ML estimates for known or invented materials

## Ba2 O13 V6 (C2/m, no. 12)
ML-r2SCAN+U results
shear modulus: 59 GPa